Estimates, from a fitted model

# ML-estimated electronic dielectric constant; ML-estimated total thermal conductivity [W/mK]
Al$_{12}$Ge$_{2}$Ni$_{2}$O$_{22}$: 3.11, 6.2
scandium triiodide: 4.79, 1.2
Al$_{1.12}$Fe$_{0.88}$O$_{3}$: 4.18, 10
GeLiO$_{5}$V: 3.94, 3.4
MgP2O7: 2.41, 4.7
TbBiO3 [Pnma]: 5.3, 1.3
Co$_{5}$KS$_{8}$ [C2/m]: 10.3, 3.4
Ba$_{2}$Be$_{3}$MgN$_{3}$Sb: 7.1, 3.4
Cl$_{5}$O$_{10}$P$_{3}$Pr$_{2}$: 2.92, 2.0
Bi$_{0.2}$Lu$_{0.8}$VO$_{4}$: 4.33, 3.7
RbV2CrO7 [P2/c]: 4.17, 2.1
Si$_{0.006}$Al$_{0.114}$Ga$_{0.38}$In$_{0.5}$P: 8.9, 7.8
potassium calcium bromide: 2.79, 1.0
Fe$_{0.8832}$Ga$_{0.0368}$O: 6.6, 4.8
MnIn$_{0.04}$Sb$_{1.96}$Te$_{4}$: 28.9, 1.1
Dy$_{3}$GaNiSe$_{7}$: 7.6, 0.9